ML estimates for possibly hypothetical materials (not calculations)

amorphous Ti44Y26Mg15N15 oxynitride with 18% N was studied in ML-r2SCAN+rVV10 (remark: a learned potential made the glass), where its modulus of elasticity in tension equals 126 GPa.
Within ML-r2SCAN+rVV10, amorphous Ge17Sn12Si17Te54 (remark: a learned potential made the glass) is found to have a modulus of elasticity in tension of 24 GPa.
amorphous Ta61B23Se16 oxide was studied in ML-r2SCAN+rVV10 (remark: a learned potential made the glass), where its modulus of elasticity in tension equals 73 GPa.
glassy Al19Si18.2O58.4N4.4 was studied in ML-r2SCAN+rVV10 (remark: a learned potential made the glass), where its modulus of elasticity in tension equals 109 GPa.
Within ML-r2SCAN+rVV10, glassy Al22.8La17.2O60 (remark: a learned potential made the glass) is found to have a modulus of elasticity in tension of 97 GPa.
Within ML-r2SCAN+rVV10, glassy La37.6Ga2.4O60 (remark: a learned potential made the glass) is found to have a modulus of elasticity in tension of 77 GPa.
Within ML-r2SCAN+rVV10, amorphous Si63B9C9N19 at 2.537 g/cm³ (remark: a learned potential made the glass) is found to have a modulus of elasticity in tension of 160 GPa.
Within ML-r2SCAN meta-GGA, melt-quenched amorphous zirconium-aluminum-carbon (63 at.% Zr, 18 at.% Al and 19 at.% C) (remark: a learned potential made the glass; the modulus is about 15% above a fully relaxed glass's) is found to have a modulus of elasticity in tension of 112 GPa.
amorphous Ge28Si32As8Te32 was studied in ML-r2SCAN+rVV10 (remark: a learned potential made the glass), where its modulus of elasticity in tension equals 44 GPa.
Within ML-r2SCAN+rVV10, glassy Ta25.58Ge2.62Si0.87O70.93 (remark: a learned potential made the glass) is found to have a modulus of elasticity in tension of 89 GPa.
glassy B26K11.3Si6.1O56.7 was studied in ML-r2SCAN+rVV10 (remark: a learned potential made the glass), where its modulus of elasticity in tension equals 28 GPa.
glassy Lu25.6La11.8Sr3.3O59.3 was studied in ML-r2SCAN+rVV10 (remark: a learned potential made the glass), where its modulus of elasticity in tension equals 95 GPa.
Within ML-r2SCAN+rVV10, glassy Y23.4W7Ge4.5O65.1 (remark: a learned potential made the glass) is found to have a modulus of elasticity in tension of 92 GPa.
Within ML-r2SCAN+rVV10, glassy SiB0.8C0.2 (mass density 2.180 g cm⁻³) (remark: a learned potential made the glass) is found to have a modulus of elasticity in tension of 139 GPa.
Within ML-r2SCAN+rVV10, glassy Zn25Hf16.7O58.3 (remark: a learned potential made the glass) is found to have a modulus of elasticity in tension of 112 GPa.
Within ML-r2SCAN+rVV10, glassy Zr19.7Sn9.3Hf4.3O66.7 (remark: a learned potential made the glass) is found to have a modulus of elasticity in tension of 136 GPa.
Within ML-r2SCAN+rVV10, glassy Si21.3Hf12O66.7 (remark: a learned potential made the glass) is found to have a modulus of elasticity in tension of 77 GPa.
amorphous Zr59Al41 oxynitride with 20% N was studied in ML-r2SCAN+rVV10 (remark: a learned potential made the glass), where its modulus of elasticity in tension equals 150 GPa.
glassy Si27.5Al4.2Ba3.5O64.8 was studied in ML-r2SCAN+rVV10 (remark: a learned potential made the glass), where its modulus of elasticity in tension equals 63 GPa.
glassy arsenic-phosphorus-sulfur (75 at.% As, 7 at.% P and 18 at.% S) was studied in ML-r2SCAN+rVV10 (remark: a learned potential made the glass), where its modulus of elasticity in tension equals 27 GPa.
Within ML-r2SCAN+rVV10, amorphous Fe62Ta38 oxide (remark: a learned potential made the glass) is found to have a modulus of elasticity in tension of 91 GPa.
Within ML-r2SCAN+rVV10, glassy Al16.9Ba12.2Si7.2Ca5.9O57.8 (remark: a learned potential made the glass) is found to have a modulus of elasticity in tension of 66 GPa.
glassy SiCN:H (17 at.% Si, 63 at.% C, 12 at.% N and 8 at.% H, mass density 2.224 g cm⁻³) was studied in ML-r2SCAN+rVV10 (remark: a learned potential made the glass), where its modulus of elasticity in tension equals 177 GPa.
Within ML-r2SCAN+rVV10, amorphous Ta88Mo12 oxide (remark: a learned potential made the glass) is found to have a modulus of elasticity in tension of 86 GPa.
glassy magnesium-tellurium-selenium-sulfur (11 at.% Mg, 7 at.% Te, 68 at.% Se and 14 at.% S) was studied in ML-r2SCAN+rVV10 (remark: a learned potential made the glass), where its modulus of elasticity in tension equals 16 GPa.
amorphous As36Ag4S60 was studied in ML-r2SCAN+rVV10 (remark: a learned potential made the glass), where its modulus of elasticity in tension equals 17 GPa.
Within ML-r2SCAN+rVV10, glassy strontium-antimony-selenium (6 at.% Sr, 22 at.% Sb and 72 at.% Se) (remark: a learned potential made the glass) is found to have a modulus of elasticity in tension of 19 GPa.
glassy Si28.6B10.1Al1.6O29.9N29.9 was studied in ML-r2SCAN+rVV10 (remark: a learned potential made the glass), where its modulus of elasticity in tension equals 138 GPa.
glassy antimony-selenium (18 at.% Sb and 82 at.% Se) was studied in ML-r2SCAN+rVV10 (remark: a learned potential made the glass), where its modulus of elasticity in tension equals 15 GPa.
glassy Ta16.2Hf14.4O69.4 was studied in ML-r2SCAN+rVV10 (remark: a learned potential made the glass), where its modulus of elasticity in tension equals 115 GPa.
Within ML-r2SCAN+rVV10, glassy antimony-nitrogen-hydrogen (48 at.% Sb, 44 at.% N and 8 at.% H, mass density 2.957 g cm⁻³) (remark: a learned potential made the glass) is found to have a modulus of elasticity in tension of 116 GPa.
amorphous Sb35S47Te18 was studied in ML-r2SCAN+rVV10 (remark: a learned potential made the glass), where its modulus of elasticity in tension equals 21 GPa.